Learned estimates of DFT results for real and hypothetical materials (not simulated directly):

When a (001)-oriented surface of SrNi9Si4 (I4/mcm) is calculated with ML-r²SCAN, the E_surf is 1.85 J/m2. We ran ML-r²SCAN on YZrPd (Pnma) and found that its E_f is -0.56 eV/atom. When In0.3125Ga0.6875As/In0.75Ga0.25As0.9375P0.0625 on InP(110) is calculated with ML-HSE06 + SOC (remark: this method failed a lab check), the VBO (In0.3125Ga0.6875As relative to In0.75Ga0.25As0.9375P0.0625) is 0.00 eV. When the B(Ge) defect in Ge (germanium) (Fd-3m) is calculated with ML-r²SCAN (remark: further charges may be stable), the acceptor ionization energy (0/-1) is 0.02 eV.